A fitted model's guesses for real and hypothetical materials:

ML-DFT-r2SCAN run on MgRhSi2 in Pnma, No. 62, (210) facet finished: γ_surf = 1.26 J/m^2
ML-DFT-r2SCAN run on K8Th16Se3S21 in P-1, No. 2 finished: E_f = -1.95 eV per atom